Estimated by a model fitted to DFT

1. baddeleyite-type hafnium dioxide, complex formed by a substitutional C impurity at the Hf site and a substitutional S impurity at the O site (C$_{\mathrm{Hf}}$–S$_{\mathrm{O}}$): ML-HSE06 binding energy (positive if they attract) (C_Hf(-2) + S_O(0) → C_Hf–S_O(-2)) 2.27 eV
2. indium gallium zinc oxide in P2/m, No. 10, complex formed by a substitutional Al impurity at the Ga site and a substitutional Na impurity at the In site (Al$_{\mathrm{Ga}}$–Na$_{\mathrm{In}}$), compositionally ordered alloy: ML-HSE06 binding energy (positive if they attract) (Al_Ga(0) + Na_In(+1) → Al_Ga–Na_In(+1)) 0.05 eV
3. α-Al2O3 in R-3c, La on Al's site next to interstitial Cu: surrogate HSE06 binding energy (positive if they attract) (La_Al(0) + Cu_i(-1) → La_Al–Cu_i(-1)) 0.76 eV
4. α-quartz silicon dioxide in P3$_{2}$21, No. 154, complex formed by a substitutional As impurity at the O site and a substitutional Zr impurity at the Si site (As$_{\mathrm{O}}$–Zr$_{\mathrm{Si}}$): ML-estimated HSE06 binding energy (positive if they attract) (As_O(0) + Zr_Si(0) → As_O–Zr_Si(0)) 0.44 eV
5. alpha-SnO in P4/nmm, P on O's site next to interstitial Na: ML-predicted HSE06 binding energy (positive if they attract) (Fermi level at the valence band's top) 0.46 eV
6. beta-trisilicon tetranitride in P6$_{3}$/m, No. 176, complex formed by a substitutional Sc impurity at the Si site and a N self-interstitial (Sc$_{\mathrm{Si}}$–N$_{\mathrm{i}}$): ML-estimated HSE06 binding energy (positive if they attract) (Sc_Si(-1) + N_i(-1) → Sc_Si–N_i(-2)) -0.13 eV
7. wurtzite GaN in P63mc, Na on Ga's site next to interstitial H: surrogate HSE06 binding energy (positive if they attract) (Fermi level at the valence band's top) 1.29 eV
8. wurtzite aluminium nitride, complex formed by a substitutional As impurity at the N site and a substitutional Ni impurity at the Al site (As$_{\mathrm{N}}$–Ni$_{\mathrm{Al}}$): surrogate HSE06 binding energy (positive if they attract) (As_N(+3) + Ni_Al(+1) → As_N–Ni_Al(+4)) 2.05 eV
9. 4H-carborundum, complex formed by a substitutional N impurity at the C site and a K interstitial (N$_{\mathrm{C}}$–K$_{\mathrm{i}}$): ML-HSE06 binding energy (positive if they attract) (N_C(+1) + K_i(+1) + 2 e⁻ → N_C–K_i(0)) 0.43 eV
10. alpha-quartz germanium oxide, complex formed by a substitutional Be impurity at the Ge site and a substitutional La impurity at the Ge site (Be$_{\mathrm{Ge}}$–La$_{\mathrm{Ge}}$): ML-HSE06 binding energy (positive if they attract) (Be_Ge(0) + La_Ge(0) → Be_Ge–La_Ge(0)) 2.46 eV
11. h-boron nitride, complex formed by a substitutional Li impurity at the B site and a substitutional Ta impurity at the B site (Li$_{\mathrm{B}}$–Ta$_{\mathrm{B}}$): estimated HSE06 binding energy (positive if they attract) (between neutral defects) 5.32 eV
12. cubic diamond (carbon), complex formed by a substitutional N impurity and a substitutional Si impurity (N$_{\mathrm{C}}$–Si$_{\mathrm{C}}$): ML-predicted HSE06 binding energy (positive if they attract) (N_C(0) + Si_C(0) → N_C–Si_C(0)) 1 eV
13. zinc-blende gallium(III) arsenide in F$\bar{4}$3m, No. 216, complex formed by a substitutional In impurity at the Ga site and a substitutional Mn impurity at the Ga site (In$_{\mathrm{Ga}}$–Mn$_{\mathrm{Ga}}$): ML-HSE06 binding energy (positive if they attract) (In_Ga(0) + Mn_Ga(-1) → In_Ga–Mn_Ga(-1)) 0.03 eV
14. diamond cubic Si in Fd-3m, In on Si's site next to interstitial N: ML-estimated HSE06 binding energy (positive if they attract) (Fermi level at the conduction band's bottom) 0.19 eV